Machine-learning estimates, not calculations

compound, system, method, result
wurtzite GaN, substitutional silver on the gallium sublattice paired with a Fe_i interstitial, ML-predicted HSE06, energy gain upon Ag_Ga(0) + Fe_i(+2) → Ag_Ga–Fe_i(+2) 1.76 eV
α-Al2O3, interstitial N in the first coordination shell of Si at a site normally held by Al, surrogate HSE06, pair binding energy for a Fermi level at mid-gap 0.87 eV
ferroelectric orthorhombic HfO2, F-on-O substitution as a nearest neighbour of an interstitial N atom, ML-HSE06, "energy lowering upon pairing, F_O(+1) + N_i(+2) → F_O–N_i(+3) -0.16 eV"
cubic Y2O3, complex of a Se atom occupying an O site and Zr in place of one Y atom, ML-predicted HSE06, binding energy of the +1 complex 0.38 eV